These calculated values have been blurred a little, so none is exact

[approximate HSE06] A-type lanthanum oxide, germanium-zirconium pair (Ge(La)–Zr(La)): binding energy (positive if they attract) (Fermi level at the conduction band's bottom) = -0.47 eV
[approximate HSE06] 4H-SiC [P63mc], Ga on Si's site next to O on C's site: binding energy (positive if they attract) (Ga_Si(-1) + O_C(+1) → Ga_Si–O_C(0)) = 1.03 eV
[approximate HSE06] α-quartz silica, boron-copper pair (B(Si)–Cu(i)): transition level above valence band (+1/0) = 2.74 eV
[approximate HSE06] HfZrO4 (HZO) [Pc], fluorine-scandium pair (F(O)–Sc(Hf)), compositionally ordered alloy: binding energy (positive if they attract) (Fermi level at the conduction band's bottom) = 0.23 eV
[approximate HSE06] ferroelectric orthorhombic hafnium oxide, silicon-yttrium pair (Si(Hf)–Y(Hf)) (remark: the host may rearrange around Si_Hf–Y_Hf(+1)): transition level above valence band (+1/0) = 0.45 eV
[approximate HSE06] bixbyite In2O3 [Ia-3], Ti on In's site next to Zn on In's site: binding energy (positive if they attract) (between neutral defects) = 2.79 eV
[approximate HSE06] monoclinic zirconia, lanthanum-niobium pair (La(Zr)–Nb(Zr)): binding energy (positive if they attract) (La_Zr(0) + Nb_Zr(+1) → La_Zr–Nb_Zr(+1)) = 0.5 eV
[approximate HSE06] zinc-blende GaAs [F-43m], Cu on Ga's site next to Si on As's site (remark: Cu_Ga–Si_As can rearrange into a lower defect): binding energy (positive if they attract) (between neutral defects) = 0.35 eV
[approximate HSE06] alpha-alumina [R-3c], nitrogen-vacancy pair (N(O)–V(O)): transition level above valence band (+4/+3) = 0.68 eV
[approximate HSE06] diamond cubic Si [Fd-3m], Sn on Si's site next to interstitial Cl (remark: Sn_Si–Cl_i(+1) is lower with its parts further apart): binding energy (positive if they attract) (Fermi level at the valence band's top) = 0.19 eV
[approximate HSE06] β-gallium oxide [C2/m], fluorine-lithium pair (F(O)–Li(Ga)): transition level below conduction band (+2/+1) = 3.48 eV
[approximate HSE06] GaN (gallium nitride), diffusion of interstitial bromine, charge state +1 (remark: In r2SCAN a form with the displaced host atom further from the guest, or the host further rearranged, lies up to 0.2 eV below the lowest compact form): migration barrier (within the (0 0 1) plane) = 1.58 eV
[approximate HSE06] MgO (magnesium oxide), aluminum-titanium pair (Al(Mg)–Ti(Mg)): transition level above valence band (+3/+2) = 3.14 eV